# A fitted model's guesses for known or invented materials (not simulated directly)

With an ML model of a dielectric-dependent hybrid with spin–orbit coupling, we obtain for the K0.5Na0.5NbO3/KTa0.5Nb0.5O3 heterojunction, coherently strained to (001)-oriented SrTiO3 (remark: this method failed a lab check) a CBO (second layer relative to the first layer) of 0.14 eV. Calculations on Lu3Nb/hafnium oxide with ML-DFT (r2SCAN) (remark: a learned potential made the glass) yield a W_sep (unrelaxed) of 4.01 J m-2. Calculations on a missing O atom in ordered Ca0.5Sr0.5GeO3 (#148) with ML-DD-RSH-CAM (remark: further charges may be stable) yield an ε(0/-1) − E_v of 6.60 eV. With ML-r2SCAN+rVV10, we obtain for the (110) facet of Cu3Se4S2 (#21) a workfunction of 5.31 eV. With an ML model of a learned potential, we obtain for amorphous silicon strontium aluminum oxynitride (Si0.77Sr0.18Al0.05O1.032N0.508) a ρ_mass of 3.00 g/cm3. With ML-DFT (r2SCAN), we obtain for NaCrP2S6 (#14) (temperature: 300) an average lattice thermal conductivity κ_L at 300 K without isotope scattering (Boltzmann transport equation, r2SCAN) of 1.49 W/(m·K). Calculations on a neutral missing O atom in LiLa2TaO6 (#14) (O-rich chemical potentials) with ML-hybrid DFT (HSE06) yield an E_f of 6.70 eV. Calculations on the (111) facet of Ca2FeAuN (#123) with ML-DFT (r2SCAN) yield a workfunction of 3.25 eV. With ML-RPBE, we obtain for the (210) facet of CoZn2Sn (#136) a H adsorption energy (RPBE) of -0.32 eV. With ML-DFT (r2SCAN), we obtain for Ru6Ga5Sb (#71) a plasma energy of 5.99 eV. With ML-r2SCAN+rVV10, we obtain for Fm-3m calcium oxide (100) on a R-3 CaPdF6(01-12) substrate (remark: this method failed a lab check) a work of separation of 0.74 J m-2. Calculations on Pm-3m YPt3(111) on P-3m1 HfS2(0001) with ML-r2SCAN+rVV10 (remark: this method failed a lab check) yield a work of separation of 1.20 J m-2. With ML-r2SCAN+rVV10, we obtain for amorphous Sb26Hf7Se48S19 (remark: a learned potential made the glass) an E-modulus of 21.8 GPa. Calculations on CsFe(CN)3 (#225) with ML-DFT (r2SCAN) yield a bulk elastic modulus of 84 GPa. With ML-r2SCAN+rVV10, we obtain for CoAl(110) on BaWO4(101) (scheelite structure) (remark: this method failed a lab check) a work of separation of 0.52 J m-2. With ML-DFT (r2SCAN), we obtain for Tb2PbTe (#141) (remark: 4f levels left out) an estimated VBM–CBM gap of 0.00 eV. Calculations on Sr2Lu2O5 (#11) with ML-DFT (r2SCAN) yield a hole effective mass of 2.23 mₑ. With ML-DFT (r2SCAN), we obtain for the (11-1) facet of VGe5 (#10) a r²SCAN adsorption energy of H2O of -0.45 eV. Calculations on La3MoO7 (#20) with ML-hybrid DFT (HSE06) yield a clamped-ion dielectric permittivity ε(∞) of 4.64. With ML-r2SCAN+rVV10, we obtain for In2GaAs3 (#20) a hole effective mass of 0.41 mₑ. Calculations on F-43m silicon carbide (100)/Pnma germanium monosulfide (001) with ML-r2SCAN+rVV10 with HSE06 band edges yield a VBO (film relative to the substrate) of -1.09 eV. Calculations on Pm-3m cesium auride (110)/I-42d zinc tin arsenide (110), fit 2 with ML-r2SCAN+rVV10 with HSE06 band edges yield a VBO (film relative to the substrate) of -0.39 eV. With ML-r2SCAN+rVV10 with HSE06 band edges, we obtain for monolayer MoSSe (Se side down) on Tl(10-10) (remark: this method failed a lab check) an n-type SBH of 0.49 eV. With an ML model of a dielectric-dependent hybrid with spin–orbit coupling, we obtain for β-Al1.25In0.25Ga0.5O3/β-Al0.25Ga1.75O3 on β-Al0.5Ga1.5O3(−201) (remark: this method failed a lab check) a VBO (first layer relative to the second layer) of -0.06 eV.